| compound | symmetry | functional | formation energy per atom [eV atom⁻¹] |
|---|---|---|---|
| Zr₁₆Nb₃V₂Bi₄Sb | #115 | ML-r²SCAN | -0.26 |
| YMn₂GeC | #63 | ML-r²SCAN | -0.43 |
| DyTcPoMo₂ | #164 | ML-r2SCAN+rVV10 | -0.12 |
| Sr2UMn2Zn2Pt2 | Cm | ML-r²SCAN | -0.49 |